rhombohedral PdZr3Te6 in R-3, rhombohedral; ML-r2SCAN; fraction of incident sunlight absorbed by an opaque specimen 56.3 %
Hf4CuIn3 in Pmm2; ML-r2SCAN; fraction of incident sunlight absorbed by an opaque specimen 46.7 %
orthorhombic CaLaCuAu in Amm2, orthorhombic; ML-r2SCAN; fraction of incident sunlight absorbed by an opaque specimen 36.6 %
tetragonal Mg20Te4Pd21Au3 in P4/mmm, tetragonal; ML-r2SCAN; fraction of incident sunlight absorbed by an opaque specimen 33.6 %
monoclinic Zr3LaGa3 in C2/m, monoclinic; ML-r2SCAN; fraction of incident sunlight absorbed by an opaque specimen 47.7 %
hexagonal BaW3N6 in P63/mcm, hexagonal; ML-r2SCAN+rVV10; fraction of incident sunlight absorbed by an opaque specimen 72.5 %
Mn8Ir3Cu in I4/mmm; ML-r2SCAN; fraction of incident sunlight absorbed by an opaque specimen 41.7 %
orthorhombic Ga2CuRhN2 in Pmmm, orthorhombic; ML-r2SCAN; fraction of incident sunlight absorbed by an opaque specimen 53.0 %
orthorhombic PdGaAs2 in Fddd, orthorhombic; ML-r2SCAN; fraction of incident sunlight absorbed by an opaque specimen 40.1 %
monoclinic Ca4PtGa in C2/c, monoclinic; ML-r2SCAN; fraction of incident sunlight absorbed by an opaque specimen 38.1 %
trigonal Co2Al2Be in P-3m1, trigonal; ML-r2SCAN; fraction of incident sunlight absorbed by an opaque specimen 45.6 %
tetragonal Sc2Ni4InAs3 in P-4m2, tetragonal; ML-r2SCAN; fraction of incident sunlight absorbed by an opaque specimen 46.7 %